Surrogate-model predictions

* body-centered cubic Nb(110)/tetragonal SnO2(110) interface: estimated r2SCAN+rVV10 (remark: this method failed a lab check: work of separation) interface separation energy 3.2 J m⁻²
* CuZn(110)–TiAl-terminated Ti3AlC(111) interface: estimated r2SCAN+rVV10 (remark: this method has passed no lab check, and failed one on pairs that react) work of interfacial separation per unit area 3.4 J m⁻²
* Pm-3m TiIr3(110) on P6/mmm VB2(10-11): estimated r2SCAN+rVV10 interface separation energy 4.4 J m⁻²
* R-3m Bi4Se3(0001) on P63/mmc MoTe2(0001): estimated r2SCAN+rVV10 (remark: this method failed a lab check: work of separation) interface separation energy 0.3 J m⁻²
* α-Ta(110)/B2 HoHg(110) interface: estimated r2SCAN+rVV10 interface separation energy 3 J m⁻²
* tetragonal Zr9S2(101)/orthorhombic Zr3AlN(021) interface: estimated r2SCAN+rVV10 interface separation energy 3.4 J m⁻²
* trigonal MgAl2C2(0001)/tetragonal YPO4(100) interface: estimated r2SCAN+rVV10 interface separation energy 1.2 J m⁻²
* cubic BAs(110)/double perovskite Ca3WO6(10-1) interface: estimated r2SCAN+rVV10 interface separation energy 1.4 J m⁻²
* rhombohedral Bi4Se3(0001)/hexagonal Li3P(10-10) interface: estimated r2SCAN+rVV10 (remark: this method failed a lab check: work of separation) interface separation energy 0.4 J m⁻²
* trigonal Ni2In3(10-10)/cubic YZn(111) interface: estimated r2SCAN+rVV10 interface separation energy 3 J m⁻²
* orthorhombic Ti6Ge5(010)/orthorhombic BaNb2O6(010) interface: estimated r2SCAN+rVV10 (remark: this method failed a lab check: work of separation) interface separation energy 1.2 J m⁻²
* Fm-3m Ir(110) on I4/mcm Pt3Ge(101): estimated r2SCAN+rVV10 interface separation energy 4.2 J m⁻²